Neural-network predictions for possibly hypothetical materials (not calculations):

Compound & Symmetry & Case & Method & Remark & Result \\
\hline
a-Al2O3 covered by CrW & - & - & ML-r²SCAN & a learned potential made the glass & unrelaxed work of separation 2.53 J/m² \\
Ti23As40 & I4/mmm, tetragonal & - & ML-r²SCAN & - & formation energy -0.73 eV per atom \\
amorphous Si98Ti2 oxide & - & - & ML-r²SCAN & a learned potential made the glass & static dielectric constant 3.78 \\
Li2Ga2TeSe3 & C2, monoclinic & - & ML-r²SCAN & - & bulk modulus 36.4 GPa \\
SmFe2In & Pmma & Fe and In on each other's sites, charge: 0 & ML-r²SCAN & - & energy to exchange two nearby atoms 1.31 eV \\
non-crystalline Ge0.22As0.17Te0.17Se0.44 & - & - & ML-r²SCAN+D3 & a learned potential made the glass & estimated gap without tail states 1.40 eV \\
KNa7Sr16Au8O32 & C2/m, monoclinic & - & ML-r²SCAN & - & formation energy -2.01 eV per atom \\
VP4/AlAs(001) metal-semiconductor junction & - & - & ML-r²SCAN with HSE06 band edges & this method failed a lab check & electron barrier 0.97 eV \\
GaV15O32 & P-1 & - & ML-GGA-PBEsol & - & formation energy -2.38 eV per atom \\
HfZnNi2B2 & Pmn21 & - & ML-r²SCAN & - & formation energy -0.50 eV per atom \\
film of P21/m PbTi3O7(100) on Fd-3m Si(100) & - & - & ML-r²SCAN+rVV10 with HSE06 band edges & - & valence offset (film less substrate) -1.94 eV \\
amorphous Si78Al18Ti4 oxynitride with 30% N & - & - & ML-r²SCAN & a learned potential made the glass & formation energy -2.31 eV/atom \\
β-Al1.25In0.5Ga0.25O3/β-AlIn0.25Ga0.75O3 on β-Ga2O3(010) & - & - & an ML model of a dielectric-dependent hybrid + SOC & this method failed a lab check & hole barrier from the first layer into the second -0.07 eV \\
DyCuZnIn2 & I4mm, tetragonal & - & ML-r²SCAN & - & plasma energy in r2SCAN 5.63 eV \\
BaSrLaBiO6 & P222, orthorhombic & - & ML-r²SCAN & - & electron effective mass 0.69 electron masses \\
Pt3Zn/ZnTe(001) metal-semiconductor junction & - & - & ML-r²SCAN & - & interface energy 0.76 J/m² \\
ScTi2GeN2 & P63mc, hexagonal & (10-10) face & ML-r²SCAN & - & work function 3.14 eV \\
Ca5Pd2Au & I4/mcm, tetragonal & - & ML-r²SCAN & - & shear modulus 16.5 GPa \\
Li2(OH)Cl & Pnma, orthorhombic & chlorine self-interstitial & ML-r²SCAN with HSE06 band edges & further charges may be stable & transition level above valence band (+1/0) 1.94 eV \\
Y4SbAs2Se & P2/m, monoclinic & (102) face & ML-r²SCAN & - & adsorption energy of C by r2SCAN 3.69 eV \\
Sr4CoIr3As12 & P-1, triclinic & neutral arsenic-site vacancy, As-rich & ML-r²SCAN & - & formation energy 1.46 eV \\
Na5GeAs3 & P21/c & - & ML-r²SCAN & - & electronic permittivity 7.55 \\
Fm-3m ScS(100) grown on P42/mnm ZnF2(110) & - & - & ML-r²SCAN+rVV10 & this method failed a lab check & work of separation 1.04 J/m² \\
stack with a mixed oxide of aluminum (50%) and vanadium (50%) between amorphous SiO2 and amorphous HfO2 & - & - & ML-r²SCAN & a learned potential made the glass; this method failed a lab check; the HfO2 is largely crystalline & threshold shift 0.029 V \\
YScNiZn & F-43m, cubic & - & ML-r²SCAN & - & phonon-limited resistivity at 300 K 27.6 μΩ cm \\
non-crystalline La0.44Al0.35Si0.21O1.605 & - & - & ML-HSE & a learned potential made the glass & estimated gap with tail states 5.43 eV \\
bilayer NbRuS4 & - & - & ML-r²SCAN+rVV10 & this method failed a lab check & work of separation 0.373 J/m² \\
CoCr2GeO6 & R3, rhombohedral & - & ML-r²SCAN+U, with HSE06's ε∞ & - & static dielectric constant 11.2 \\
MgHg2ZnSe4 & I-4, tetragonal & - & ML-G0W0 with spin-orbit coupling & - & estimated band gap 1.34 eV \\
sulvanite-type Cu3TaTe4 & - & nickel at the copper position, in the growth that favours it most & ML-r²SCAN+rVV10 with HSE06 band edges & further charges may be stable & formation energy with Fermi level in mid gap 0.64 eV \\
Sr2ScFe4Sn7 & P21/c, monoclinic & - & ML-r²SCAN & - & plasma frequency 1.92 eV \\
scheelite-type LiYF4(112)–Pt3Sn(111) interface & - & - & ML-r²SCAN+rVV10 with HSE06 band edges & - & electron barrier 4.71 eV \\